Approximate values from a learned model:

When a (0001)-oriented surface of Ti₈Ni₉Te₃₄ (R3̄, No. 148) is calculated with ML-r²SCAN+rVV10, the work function is 5.22 eV.
When La₂Ta₃Zn₂SiRu (Pm, No. 6) is calculated with ML-r²SCAN, the predicted band gap is 0.00 eV.
When a TaPt₃/O-terminated diamond(111) Schottky junction is calculated with ML-r²SCAN with HSE06 band edges (remark: this method failed a lab check), the electron barrier is 3.50 eV.
We ran ML-r²SCAN+rVV10 with HSE06 band edges on the cubic SrCl₂(111)/rock-salt HoN(100) heterojunction (remark: 4f levels left out) and found that its valence offset (film less substrate) is -4.26 eV.
We ran ML-r²SCAN+rVV10 on tetragonal Nb₅Se₄(110)/hexagonal Ti₂GaC(0001) (remark: this method failed a lab check) and found that its work of separation is 2.79 J/m².
When Ba4LaNb14O25 (Pnma) is calculated with ML-r²SCAN, the predicted band gap is 0.00 eV.
We ran ML-r²SCAN+rVV10 on MgTi₂Cu₃Sb₂Pt₂ (P321, No. 150) and found that its predicted band gap is 0.00 eV.
When Ba at infinite dilution in Tc (P6₃/mmc, No. 194) is calculated with ML-r²SCAN, the heat of solution from its element is 5.83 eV.